Estimated by a model fitted to DFT

When P63/mmc Ti2InN(0001) on P4/nmm ZrSiSe(001) is calculated with ML-estimated r²SCAN+rVV10, the W_sep is 2.7 J/m².

We ran ML-estimated r²SCAN+rVV10 on tetragonal BaTiO₃(110)/cubic PbTiO₃(110) and found that its W_sep is 2.8 J/m².

When F-43m CdS(110) on Cmc21 Bi2GeO5(100) is calculated with ML-estimated r²SCAN+rVV10, the W_sep is 0.6 J/m².

We ran ML-estimated r²SCAN+rVV10 on CsCl-type LiTl(100)/rhombohedral BaSnF₆(101̄0) (remark: this method failed a lab check: work of separation) and found that its W_sep is 1.3 J/m².

When bcc Nb(110)/monoclinic ZrTe₃(001) is calculated with ML-estimated r²SCAN+rVV10, the W_sep is 2 J/m².

When the Sc₂Si₂O₇(110)–TiAl(101) interface is calculated with ML-estimated r²SCAN+rVV10 (remark: this method failed a lab check: a work of adhesion's change between two substrates), the W_sep is 1.3 J/m².

When bcc Ta(110)/FeB-type ZrGe(001) is calculated with ML-estimated r²SCAN+rVV10, the W_sep is 3.6 J/m².

When Im-3m W(111) on R-3m Ba3V2O8(01-12) is calculated with ML-estimated r²SCAN+rVV10 (remark: this method failed a lab check: work of separation), the W_sep is 1.2 J/m².

When the WO₂(100)–Ag(001) interface is calculated with ML-estimated r²SCAN+rVV10 (remark: this method has passed no lab check, and failed one on pairs that react), the W_sep is 1.2 J/m².

We ran ML-estimated r²SCAN+rVV10 on cubic ScPt₃(100)/hexagonal CuAlO₂(101̄0) (remark: this method failed a lab check: work of separation) and found that its W_sep is 1.7 J/m².

We ran ML-estimated r²SCAN+rVV10 on orthorhombic ZrGe₂(010)/orthorhombic La₃TaO₇(001) (remark: this method failed a lab check: work of separation) and found that its W_sep is 2 J/m².

We ran ML-estimated r²SCAN+rVV10 on cubic MgAg(100)/C15 YRh₂(100) and found that its W_sep is 2.6 J/m².

We ran ML-estimated r²SCAN+rVV10 on P42/mnm IrO2(100) on Fd-3m LaRu2(100) and found that its W_sep is 4.4 J/m².

We ran ML-estimated r²SCAN+rVV10 on Fm-3m Rh2P(110) on Pm-3m LaZn(110) and found that its W_sep is 3.2 J/m².

When C15 ZrW₂(100)/monoclinic Ni₃Sn₄(100) is calculated with ML-estimated r²SCAN+rVV10, the W_sep is 4.4 J/m².

We ran ML-estimated r²SCAN+rVV10 on Pmn21 Cu2CdSiS4(010) on Pmn21 Cu2ZnSiS4(010) and found that its W_sep is 0.8 J/m².

We ran ML-estimated r²SCAN+rVV10 on pyrite-type CuS₂(110)/tetragonal LaCuOS(001) (remark: this method failed a lab check: work of separation) and found that its W_sep is 1.2 J/m².

We ran ML-estimated r²SCAN+rVV10 on tetragonal Hf₃Si₂(110)/rhombohedral Al₆Ge₅(101̄1) (remark: this method failed a lab check: work of separation) and found that its W_sep is 3.8 J/m².

When body-centered tetragonal In(101)/cubic BaSnO₃(100) is calculated with ML-estimated r²SCAN+rVV10 (remark: this method failed a lab check: work of separation), the W_sep is 1.2 J/m².

When tetragonal Ti₅Te₄(110)/monoclinic MoO₂(100) is calculated with ML-estimated r²SCAN+rVV10, the W_sep is 0.9 J/m².

We ran ML-estimated r²SCAN+rVV10 on I-42m V3S(110) on I4/m Ta4N5(001) and found that its W_sep is 2.6 J/m².

When hexagonal BaAg₅(112̄1)/monoclinic Ta₂O₅(100) is calculated with ML-estimated r²SCAN+rVV10 (remark: this method failed a lab check: work of separation), the W_sep is 1 J/m².

We ran ML-estimated r²SCAN+rVV10 on orthorhombic Li₂PdO₂(011)/orthorhombic CaNb₂O₄(010) and found that its W_sep is 1.3 J/m².

We ran ML-estimated r²SCAN+rVV10 on cubic KTaO₃(110)/cubic AlP(100) and found that its W_sep is 1.3 J/m².

We ran ML-estimated r²SCAN+rVV10 on Fd-3m LaPt2(111) on P-3m1 Ge2Sb2Te5(0001) (remark: this method failed a lab check: work of separation) and found that its W_sep is 1.6 J/m².

We ran ML-estimated r²SCAN+rVV10 on Fm-3m NaCl(100) on P-43m Cu3VS4(100) and found that its W_sep is 0.6 J/m².

When orthorhombic LaRh(010)/orthorhombic CuSbS₂(001) is calculated with ML-estimated r²SCAN+rVV10 (remark: this method failed a lab check: work of separation), the W_sep is 1.7 J/m².

When orthorhombic W₂C(010)/β-W(110) is calculated with ML-estimated r²SCAN+rVV10, the W_sep is 5.9 J/m².

When L12 ScRh₃(110)/C-type Pr₂O₃(110) is calculated with ML-estimated r²SCAN+rVV10 (remark: this method failed a lab check: work of separation), the W_sep is 2.2 J/m².

We ran ML-estimated r²SCAN+rVV10 on the TiAl-ended Ti₃AlN(111)–W(110) interface (remark: this method has passed no lab check, and failed one on pairs that react) and found that its W_sep is 5.5 J/m².

We ran ML-estimated r²SCAN+rVV10 on hexagonal BaAg₅(0001)/fcc Ac(111) and found that its W_sep is 1.8 J/m².

When orthorhombic SrSn(010)/fluorite-type RaF₂(111) is calculated with ML-estimated r²SCAN+rVV10 (remark: this method failed a lab check: work of separation), the W_sep is 0.5 J/m².